Surrogate-model predictions

surrogate HSE06 hybrid DFT gives a nickel–selenium defect pair (Ni_i–Se_Si) in 4H-silicon carbide in P63mc a pairing energy (neutral pair from neutral constituents, energy released on pairing) of 0.74 eV.
ML-estimated HSE06 hybrid DFT gives a carbon–aluminum defect pair (C_i–Al_La) in A-lanthana a pairing energy ((Al_La-C_i)^2- formed from Al_La^0 + C_i^2-, energy released on pairing) of 0.9 eV.
ML-estimated HSE06 hybrid DFT gives a zinc–zinc defect pair (Zn_In–Zn_Ga) in IGZO in P2/m (ordered alloy phase) (remark: shallow levels aren't counted) a (1−/2−) CTL above the VBM of 1.11 eV.
ML-estimated HSE06 hybrid DFT predicts that Au on Si's site next to interstitial Cl in diamond cubic Si in Fd-3m has a pairing energy ((Au_Si-Cl_i)^1+ formed from Au_Si^0 + Cl_i^1+, energy released on pairing) of 0.85 eV.